| crystal | functional | remark | interfacial work of separation [J/m2] |
|---|---|---|---|
| Pm-3m MgAu(111) on Pnnm FeSe2(101) | ML-r2SCAN+rVV10 | this method failed a lab check | 1.32 |